Within ML-r²SCAN, the (110) face of CuPt₂Nb (I4/mmm) is found to have a work function of 4.63 eV.
orthorhombic Pd₂B(110) on top of hexagonal GaS(0001) was studied in ML-r2SCAN+rVV10 with HSE06 band edges (remark: this method failed a lab check), where its barrier height Φ_Bn equals 0.43 eV.